Estimated by a model fitted to DFT

When Ccce AuSn4(010) on I4/mcm V5Si3(100) is calculated with ML-predicted r2SCAN+rVV10, the work of separation is 2.8 J/m². We ran ML-predicted r2SCAN+rVV10 on a film of ScNi2(100) [Fd-3m] on yttrium disilicide (11-20) [P6/mmm] and found that its work of separation is 2.94 J/m². When Ca(001) on TaN-ended TaN(11−21) (ε-TaN structure) is calculated with ML-predicted r2SCAN+rVV10 (remark: this method has passed no lab check, and failed one on pairs that react), the work of separation is 1.95 J/m². When Cmce KO(111) on P212121 BaSiO3(001) is calculated with ML-predicted r2SCAN+rVV10, the work of separation is 0.46 J/m². When a film of Gd2BiO2(001) [I4/mmm] on Ti2AlN(0001) [P63/mmc] is calculated with ML-predicted r2SCAN+rVV10, the work of separation is 3.2 J/m². We ran ML-predicted r2SCAN+rVV10 on a film of rhodium(100) [Fm-3m] on Ru4Si3(001) [Pnma] and found that its work of separation is 4.98 J/m². We ran ML-predicted r2SCAN+rVV10 on a film of niobium nitride (100) [Fm-3m] on lanthanum monotelluride (100) [Fm-3m] and found that its work of separation is 1.29 J/m². We ran ML-predicted r2SCAN+rVV10 on a film of ruthenium(0001) [P63/mmc] on lithium phosphate (100) [Pnma] (remark: this method failed a lab check: work of separation) and found that its work of separation is 0.64 J/m². We ran ML-predicted r2SCAN+rVV10 on P63/mmc Ti2GaN(0001) on R-3 MgTiO3(0001) (remark: this method failed a lab check: work of separation) and found that its work of separation is 3.01 J/m². We ran ML-predicted r2SCAN+rVV10 on a film of Pd7Se4(010) [P21212] on Ir3Si(001) [I4/mcm] and found that its work of separation is 2.95 J/m². We ran ML-predicted r2SCAN+rVV10 on a film of germanium telluride (100) [Fm-3m] on rubidium fluoride (100) [Fm-3m] and found that its work of separation is 0.22 J/m². We ran ML-predicted r2SCAN+rVV10 on Fd-3m Mg2GeO4(110) on F-43m BP(110) and found that its work of separation is 2.09 J/m².